Predictions of a model fitted to DFT for materials that may not exist.

| Compound | Symmetry | System | Theory | Energy to exchange two nearby atoms [eV] |
|---|---|---|---|---|
| Ta4RuC4 | I4/m | Ru and Ta on each other's sites, charge: 0 | ML-DFT (r2SCAN) | 2.38 |